These calculated values have been blurred a little, so none is exact

Task: estimate the approximate HSE06 result for one Hf atom in place of a host Ge atom next to an empty Ge lattice site in quartz-type GeO2 (remark: the host may rearrange around Hf_Ge–v_Ge(+2); the host may rearrange around Hf_Ge–v_Ge(+1); a lower state of Hf_Ge–v_Ge(+2) may be missing).
Answer: thermodynamic charge transition level (+2/+1) from the valence band 0.04 eV

Task: estimate the approximate HSE06 result for a nearest-neighbor pair of a vacant B site and Be at a B site in BN (F-43m) (remark: Be_B–v_B(-3) may not be converged; Be_B–v_B(-4) may not be converged; Be_B–v_B can rearrange into a lower defect).
Answer: (-3/-4) level measured from the valence band maximum 4.76 eV